Predictions of a model fitted to DFT for known or invented materials (not simulated directly):

ML-r2SCAN, quasi-harmonic to first order predicts that IrHfB (space group No. 62) has an average linear CTE at 300 K (r2SCAN) of 7 ppm/K. ML-RPBE gives Ni$_{2}$LaSb$_{2}$(103) (space group No. 139) a S adsorption energy (RPBE) of -1.1 eV. ML-DFT (r2SCAN) gives amorphous SiO$_{2}$/HfO$_{2}$ with a mixed-oxide dipole layer (50% Sr, 50% Th) (remark: a learned potential made the glass; this method failed a lab check; the HfO2 is largely crystalline) a shift in threshold voltage of -0.80 V. ML-DFT (r2SCAN) predicts that monoclinic Hf2LuMgNO5 (space group P21) has a high-frequency dielectric constant of 4.5. ML-r2SCAN+U gives Al$_{4}$MnNiO$_{9}$ (space group No. 9) a compression modulus of 229 GPa. ML-DFT (r2SCAN) gives PtCo$_{3}$ (space group No. 47) a Drude plasma frequency of 6.3 eV. ML-r2SCAN+U, with HSE06's ε∞ gives Ba2MnO4 (space group Pnma) a static relative permittivity of 18. ML-DFT (r2SCAN) predicts that Al$_{4}$GaNa$_{5}$Si$_{5}$ (space group No. 187) has a compression modulus of 43 GPa.